Estimates, from a fitted model

# ML-estimated Debye temperature [K]
SeP3: 233
La0.95Tb0.05ErO3: 406
Ni5V: 452
MgV2Ga4 (I4/mmm): 402
Pt2In2Ba: 181
La3Ge13Co4: 342
HoGe2Au2: 207
FeHfSb4: 283